Estimates for ideal, clean interfaces

formula & functional & remark & interfacial work of separation [J m⁻²] \\
\hline
W$_2$B(101) (I4/mcm)/CuAu(001) (P4/mmm) junction & surrogate r²SCAN+rVV10 & - & 4.6 \\
Co(0001) (P6$_3$/mmc)/PdAs$_2$(110) (Pa-3) junction & surrogate r²SCAN+rVV10 & - & 2.4 \\
Sr$_3$SiO(010) (Pnma)/Cs$_2$ZrCl$_6$(100) (Fm-3m) junction & surrogate r²SCAN+rVV10 & - & 0.6 \\
KErS$_2$(10-14) (R-3m)/Ba$_2$ZnN$_2$(001) (I4/mmm) junction & surrogate r²SCAN+rVV10 & - & 1 \\
WN(0001) (P-6m2)/ZrO$_2$(111) (Fm-3m) junction & surrogate r²SCAN+rVV10 & this method failed a lab check: work of separation & 2.5 \\
LaNi$_2$(110) (Fd-3m)/YbHg(110) (Pm-3m) junction & surrogate r²SCAN+rVV10 & - & 2.4 \\
Mo$_3$Ga(110) (Pm-3n)/Nb$_2$Se$_3$(10-1) (P2$_1$/m) junction & surrogate r²SCAN+rVV10 & - & 2.3 \\
Mo$_2$N(101) (I4$_1$/amd)/Ti$_2$C(100) (Fd-3m) junction & surrogate r²SCAN+rVV10 & - & 4.3 \\
In(001) (I4/mmm)/CaMoO$_4$(112) (I4$_1$/a) junction & surrogate r²SCAN+rVV10 & this method failed a lab check: work of separation & 0.4 \\
K(110) deposited on PdSi(111) & surrogate r²SCAN+rVV10 & this method has passed no lab check, and failed one on pairs that react & 1.3 \\
Ti$_3$AlC$_2$(0001) (P6$_3$/mmc)/YSF(0001) (P6$_3$/mmc) junction & surrogate r²SCAN+rVV10 & this method failed a lab check: work of separation & 1.5 \\
P-31m PbSb2O6(10-12) on P42/nmc HfO2(100) & surrogate r²SCAN+rVV10 & - & 2.1 \\
Fm-3m Co2MnGa(110) on P42/mnm IrO2(100) & surrogate r²SCAN+rVV10 & - & 3.7 \\
I4/mcm W2B(001) on Fm-3m Rb2Se(110) & surrogate r²SCAN+rVV10 & this method failed a lab check: work of separation & 1.2 \\
MoB$_2$(10-14) (R-3m)/SnSe(010) (Cmcm) junction & surrogate r²SCAN+rVV10 & this method failed a lab check: work of separation & 1 \\
As$_2$Te$_3$(201) (C2/m)/TaRuSb(110) (F-43m) junction & surrogate r²SCAN+rVV10 & - & 1.7 \\